At the ML-hybrid DFT (HSE06) level, Cr replacing Mg in tetragonal ordered Mg0.5Hg0.5S (space group #115) (remark: further charges may be stable) shows a transition level above valence band (+1/0) of 1.00 eV. At the ML-hybrid DFT (HSE06) level, Cl replacing O in tetragonal ordered Mg0.75Zn0.25O (space group #123) (remark: further charges may be stable) shows a transition level above valence band (+1/0) of 4.55 eV. According to ML-r²SCAN with HSE06 band edges, Cl on O's site in YTaO4 (space group C2/c) (remark: further charges may be stable) has a transition level above valence band (+1/0) of 4.35 eV. At the ML-DD-RSH-CAM level, interstitial H in monoclinic PdGeS3 (space group #12) (remark: further charges may be stable) shows a transition level above valence band (+1/0) of 2.17 eV.